Output of a DFT surrogate for possibly hypothetical materials (not simulated directly)

According to ML-r2SCAN+rVV10 with HSE06 band edges, CoSi2(111)/1L-GaTe (remark: this method failed a lab check) has an n-type Schottky barrier height of 1.27 eV.
According to ML-r2SCAN+rVV10 with HSE06 band edges, monolayer Bi2Se3 on TiTe2 (remark: this method failed a lab check) has an n-type Schottky barrier height of -0.37 eV.
At the ML-r2SCAN+rVV10 with HSE06 band edges level, Mg(10-10)/1L-SnO (remark: this method failed a lab check) shows an n-type Schottky barrier height of 1.48 eV.
At the ML-r2SCAN+rVV10 with HSE06 band edges level, monolayer SnSe on NiSi2(111) (remark: this method failed a lab check) shows an n-type Schottky barrier height of 0.82 eV.
According to ML-r2SCAN+rVV10 with HSE06 band edges, Rh(111)/1L-MoS2 (remark: this method failed a lab check) has an n-type Schottky barrier height of 0.86 eV.
According to ML-r2SCAN+rVV10 with HSE06 band edges, RuO2(110)/1L-MoSi2N4 (remark: this method failed a lab check) has an n-type Schottky barrier height of 1.49 eV.
According to ML-r2SCAN+rVV10 with HSE06 band edges, monolayer GaSe on TiN(100) (remark: this method failed a lab check) has an n-type Schottky barrier height of 0.26 eV.
At the ML-r2SCAN+rVV10 with HSE06 band edges level, monolayer InSe on Pb(111) (remark: this method failed a lab check) shows an n-type Schottky barrier height of 0.09 eV.
At the ML-r2SCAN+rVV10 with HSE06 band edges level, monolayer antimonene on ZrSiS (remark: this method failed a lab check) shows an n-type Schottky barrier height of 1.28 eV.
At the ML-r2SCAN+rVV10 with HSE06 band edges level, VS2/1L-MoSSe (S side down) (remark: this method failed a lab check) shows an n-type Schottky barrier height of 1.11 eV.
According to ML-r2SCAN+rVV10 with HSE06 band edges, TiN(110)/1L-WS2 (remark: this method failed a lab check) has an n-type Schottky barrier height of 0.32 eV.
At the ML-r2SCAN+rVV10 with HSE06 band edges level, Ir(110)/1L-InSe (remark: this method failed a lab check) shows an n-type Schottky barrier height of 0.70 eV.
At the ML-r2SCAN+rVV10 with HSE06 band edges level, MoSi2(110)/1L-MoSSe (Se side down) (remark: this method failed a lab check) shows an n-type Schottky barrier height of 0.65 eV.
According to ML-r2SCAN+rVV10 with HSE06 band edges, monolayer HfS2 on Au(111) (remark: this method failed a lab check) has an n-type Schottky barrier height of 0.31 eV.
According to ML-r2SCAN+rVV10 with HSE06 band edges, HfSiS/1L-SnS (remark: this method failed a lab check) has an n-type Schottky barrier height of 1.60 eV.
According to ML-r2SCAN+rVV10 with HSE06 band edges, monolayer MoSSe (Se side down) on Ta2Se (remark: this method failed a lab check) has an n-type Schottky barrier height of 0.41 eV.
According to ML-r2SCAN+rVV10 with HSE06 band edges, ZrC(100)/1L-ZrSe2 (remark: this method failed a lab check) has an n-type Schottky barrier height of 0.20 eV.
At the ML-r2SCAN+rVV10 with HSE06 band edges level, monolayer MoTe2 on Sn(101) (remark: this method failed a lab check) shows an n-type Schottky barrier height of 0.57 eV.
At the ML-r2SCAN+rVV10 with HSE06 band edges level, graphite/1L-GaTe (remark: this method failed a lab check) shows an n-type Schottky barrier height of 1.05 eV.
At the ML-r2SCAN+rVV10 with HSE06 band edges level, VN(100)/1L-α-In2Se3 (tetrahedral In down) (remark: this method failed a lab check) shows an n-type Schottky barrier height of 0.04 eV.
According to ML-r2SCAN+rVV10 with HSE06 band edges, RuAl(110)/1L-Bi2Se3 (remark: this method failed a lab check) has an n-type Schottky barrier height of -0.51 eV.
According to ML-r2SCAN+rVV10 with HSE06 band edges, Ir(111)/1L-ZrS2 (remark: this method failed a lab check) has an n-type Schottky barrier height of 0.67 eV.
According to ML-r2SCAN+rVV10 with HSE06 band edges, monolayer arsenene on Fe(100) (remark: this method failed a lab check) has an n-type Schottky barrier height of 0.86 eV.
According to ML-r2SCAN+rVV10 with HSE06 band edges, Tl(0001)/1L-PbI2 (remark: this method failed a lab check) has an n-type Schottky barrier height of -0.43 eV.